melt-quenched amorphous Si0.49Ca0.41Al0.1O1.54; ML-r²SCAN (remark: a learned potential made the glass); estimated bandgap with tail states 4.4 eV
melt-quenched amorphous Mg0.89Ta0.11O1.165; ML-HSE06 (remark: a learned potential made the glass); estimated bandgap with tail states 4.6 eV
amorphous As40Ta32Sc23Al5 oxynitride with 23% N; ML-r²SCAN (remark: a learned potential made the glass); estimated bandgap with tail states 2.8 eV
melt-quenched amorphous Si0.1As0.16Sb0.06Se0.68; ML-HSE06 (remark: a learned potential made the glass); estimated band gap (tail states excluded) 2.2 eV
amorphous Ga6Si10Se84; ML-HSE06 (remark: a learned potential made the glass); estimated band gap (tail states excluded) 2.2 eV
melt-quenched amorphous La0.43Si0.29Al0.17Sc0.11O1.645; ML-HSE06 (remark: a learned potential made the glass); estimated bandgap with tail states 5.6 eV
melt-quenched amorphous SiMgTiOxNy (Si:Mg:Ti = 50:41:9, O:N = 65:35); ML-r²SCAN (remark: a learned potential made the glass); estimated bandgap with tail states 2.3 eV
amorphous Si71La21Al8 oxide; ML-HSE06 (remark: a learned potential made the glass); estimated bandgap with tail states 5.8 eV
melt-quenched amorphous Al0.44Si0.31Ta0.25O1.905; ML-HSE06 (remark: a learned potential made the glass); estimated bandgap with tail states 5.0 eV
melt-quenched amorphous As0.06Sb0.14Te0.39S0.41; ML-r2SCAN+D3 (remark: a learned potential made the glass); estimated band gap (tail states excluded) 1.1 eV
amorphous As67Mg29Sr4 oxide; ML-r²SCAN (remark: a learned potential made the glass); estimated bandgap with tail states 3.3 eV
melt-quenched amorphous Ge0.21Se0.06S0.73; ML-r2SCAN+D3 (remark: a learned potential made the glass); estimated band gap (tail states excluded) 2.4 eV
melt-quenched amorphous Si0.09As0.56Se0.16S0.19; ML-HSE06 (remark: a learned potential made the glass); estimated band gap (tail states excluded) 2.1 eV
amorphous Ta51Si41Y8 oxynitride with 6% N; ML-r²SCAN (remark: a learned potential made the glass); estimated bandgap with tail states 3.4 eV
melt-quenched amorphous GaMgOxNy (Ga:Mg = 86:14, O:N = 63:37); ML-HSE06 (remark: a learned potential made the glass); estimated bandgap with tail states 3.1 eV
amorphous Si39Ta33Y28 oxynitride with 21% N; ML-r²SCAN (remark: a learned potential made the glass); estimated bandgap with tail states 3.1 eV